AlRuO4 (P21/c) was studied in ML-r²SCAN, where its bulk modulus equals 228 GPa.
the Pd-Mg compound Pd3Mg (P4/nmm) was studied in ML-r²SCAN, where its cohesive energy (E_coh) equals 4.0 eV atom⁻¹.
Within ML-r²SCAN, MgZnSi2P4 (I-4) is found to have a κ_ph,min of 1.2 W m-1 K-1.
KCaSb (potassium calcium antimonide) (P4/nmm) was studied in ML-r2SCAN+rVV10, where its electron effective mass in the ab plane equals 0.5 m₀.